HfW2 on AlGaN2(0001) by ML-r2SCAN with HSE06 band edges (remark: this method failed a lab check) => Schottky barrier to the conduction band 1.14 eV
Rh<sub>3</sub>Se<sub>8</sub>/InAlP<sub>2</sub>(001) interface by ML-r2SCAN with HSE06 band edges (remark: this method failed a lab check) => Schottky barrier to the conduction band 1.20 eV